# Output of a DFT surrogate (not calculations)

When GaPdAg$_3$O$_4$ (P4/nmm, no. 129) is calculated with ML-DFT (r2SCAN), the formation energy from the elements is -0.72 eV atom⁻¹.